A fitted model's guesses (not first-principles results):

[ML-r2SCAN with HSE06 band edges] TiSnO4 in Cm, monoclinic, Sb-on-Sn substitution, at the chemical potential limit most favorable to the defect (remark: further charges may be stable): formation energy with Fermi level in mid gap = -1.18 eV
[ML-r2SCAN with HSE06 band edges] Li3NbO4 in P-1, triclinic, Li vacancy, at the chemical potential limit most favorable to the defect (remark: further charges may be stable): formation energy with Fermi level in mid gap = 0.52 eV
[ML-r2SCAN with HSE06 band edges] Na3NbO4 in I-43m, cubic, N-on-O substitution, at the chemical potential limit most favorable to the defect (remark: further charges may be stable): formation energy with Fermi level in mid gap = 1.72 eV
[ML-r2SCAN with HSE06 band edges] Na2PtSe2 in Cmc21, orthorhombic, Br-on-Se substitution, at the chemical potential limit most favorable to the defect (remark: further charges may be stable): formation energy with Fermi level in mid gap = 1.81 eV
[ML-r2SCAN with HSE06 band edges] Na3MgTaO5 in P-1, triclinic, O vacancy, at the chemical potential limit most favorable to the defect (remark: further charges may be stable): formation energy with Fermi level in mid gap = 0.09 eV
[an ML model of the study of a defect (r2SCAN, against HSE06's band edges, with one trapped carrier's self-interaction removed)] SrPtAs2O5 in Cmc21, orthorhombic, Ta-on-As substitution (remark: further charges may be stable): defect's formation energy in mid-gap, under the growth that favours it = 3.80 eV
[an ML model of the study of a defect (r2SCAN, against HSE06's band edges)] PbZrO3 in Pbam, orthorhombic, N-on-O substitution (remark: further charges may be stable): defect's formation energy in mid-gap, under the growth that favours it = 2.78 eV
[ML-r2SCAN with HSE06 band edges] SrFeO4 in I41/amd, tetragonal, O vacancy, at the chemical potential limit most favorable to the defect (remark: further charges may be stable): formation energy with Fermi level in mid gap = 0.75 eV
[ML-r2SCAN+rVV10 with HSE06 band edges] CsLiTe in P4/nmm, tetragonal, Ba-on-Cs substitution, at the chemical potential limit most favorable to the defect (remark: further charges may be stable): formation energy with Fermi level in mid gap = -0.04 eV
[ML-r2SCAN with HSE06 band edges] SrCu4SeF4 in P4/nmm, tetragonal, Sr vacancy, at the chemical potential limit most favorable to the defect (remark: further charges may be stable): formation energy with Fermi level in mid gap = -0.22 eV
[ML-r2SCAN with HSE06 band edges] BiAlTeO6 in P312, Te vacancy, in the growth that favours it most (remark: further charges may be stable): formation energy with Fermi level in mid gap = 6.12 eV
[ML-r2SCAN+rVV10 with HSE06 band edges] ZrCr2O8 in C2/m, monoclinic, O vacancy, at the chemical potential limit most favorable to the defect (remark: further charges may be stable): formation energy with Fermi level in mid gap = 0.59 eV
[ML-r2SCAN+rVV10 with HSE06 band edges] Li3AlS2 in P3m1, trigonal, Li on the S site, at the chemical potential limit most favorable to the defect (remark: further charges may be stable): formation energy with Fermi level in mid gap = 1.76 eV
[an ML model of the study of a defect (r2SCAN, against HSE06's band edges)] HfZr3O8 in P1, interstitial H (remark: further charges may be stable): defect's formation energy in mid-gap, under the growth that favours it = 0.96 eV
[an ML model of the study of a defect (r2SCAN, against HSE06's band edges)] HfTiO4 in P-1, triclinic, Cu at an interstitial site (remark: further charges may be stable): defect's formation energy in mid-gap, under the growth that favours it = 1.75 eV
[ML-r2SCAN+rVV10 with HSE06 band edges] Ca2Bi2O5 in P-3m1, Bi vacancy, in the growth that favours it most (remark: further charges may be stable): formation energy with Fermi level in mid gap = 1.97 eV
[ML-r2SCAN+rVV10 with HSE06 band edges] CsSnSe3 in P-1, interstitial Li, in the growth that favours it most (remark: further charges may be stable): formation energy with Fermi level in mid gap = 0.25 eV
[ML-r2SCAN with HSE06 band edges] Ga3O3(AsO4) in R3m, rhombohedral, Gd-on-Ga substitution, at the chemical potential limit most favorable to the defect (remark: further charges may be stable): formation energy with Fermi level in mid gap = 1.70 eV
[ML-r2SCAN+rVV10 with HSE06 band edges] AlAs in P63mc, hexagonal, Al self-interstitial, at the chemical potential limit most favorable to the defect (remark: further charges may be stable): formation energy with Fermi level in mid gap = 2.84 eV
[ML-r2SCAN with HSE06 band edges] Zn2Sn2AsP3 in C2, monoclinic, P vacancy, at the chemical potential limit most favorable to the defect (remark: further charges may be stable): formation energy with Fermi level in mid gap = 1.41 eV
[ML-r2SCAN with HSE06 band edges] Ba2BN2H in Pnma, interstitial O, in the growth that favours it most (remark: further charges may be stable): formation energy with Fermi level in mid gap = 2.07 eV
[ML-r2SCAN with HSE06 band edges] BaTi2O5 in Pnma, orthorhombic, La-on-Ba substitution, at the chemical potential limit most favorable to the defect (remark: further charges may be stable): formation energy with Fermi level in mid gap = -1.42 eV
[ML-r2SCAN+rVV10 with HSE06 band edges] ZnSnSb2 in I-42d, interstitial Sn, in the growth that favours it most (remark: further charges may be stable): formation energy with Fermi level in mid gap = 2.46 eV
[ML-r2SCAN with HSE06 band edges] Zn3O(SO4)2 in P21/m, monoclinic, Al-on-Zn substitution, at the chemical potential limit most favorable to the defect (remark: further charges may be stable): formation energy with Fermi level in mid gap = 0.53 eV
[ML-r2SCAN with HSE06 band edges] Pb2GaTaO6 in R3, rhombohedral, Ta on the O site, at the chemical potential limit most favorable to the defect (remark: further charges may be stable): formation energy with Fermi level in mid gap = 5.48 eV
[ML-r2SCAN with HSE06 band edges] CsOH in Pnma, orthorhombic, O vacancy, at the chemical potential limit most favorable to the defect (remark: further charges may be stable): formation energy with Fermi level in mid gap = -0.03 eV
[an ML model of the study of a defect (r2SCAN, against HSE06's band edges)] InAlSbAs in R3m, rhombohedral, Si at an interstitial site (remark: further charges may be stable): defect's formation energy in mid-gap, under the growth that favours it = 2.87 eV
[an ML model of the study of a defect (r2SCAN+rVV10, against HSE06's band edges)] Cu2In2Te3S in C2, interstitial C (remark: further charges may be stable): defect's formation energy in mid-gap, under the growth that favours it = 4.25 eV
[ML-r2SCAN with HSE06 band edges] ZrO2 in P21/c, monoclinic, Al-on-Zr substitution, at the chemical potential limit most favorable to the defect (remark: further charges may be stable): formation energy with Fermi level in mid gap = 1.30 eV
[ML-r2SCAN with HSE06 band edges] Al4C3 in R-3m, rhombohedral, B-on-C substitution, at the chemical potential limit most favorable to the defect (remark: further charges may be stable): formation energy with Fermi level in mid gap = 0.22 eV
[ML-r2SCAN+rVV10 with HSE06 band edges] MgHgSn2As4 in I-4, tetragonal, Zn at an interstitial site, at the chemical potential limit most favorable to the defect (remark: further charges may be stable): formation energy with Fermi level in mid gap = 1.21 eV
[ML-r2SCAN with HSE06 band edges] Ag3PO4 in P-43m, cubic, O vacancy, at the chemical potential limit most favorable to the defect (remark: further charges may be stable): formation energy with Fermi level in mid gap = 1.68 eV